ML-r2SCAN+rVV10 predicts that Zr (0001)/B-terminated Mo₂B (001) (remark: this method failed a lab check) has an ideal work of separation of 4.74 J m⁻².